Neural-network predictions for real and hypothetical materials

Na2Pb2US6 [C2/m] | ML-r²SCAN+SOC | valence spin splitting coefficient α 0.000 eV Å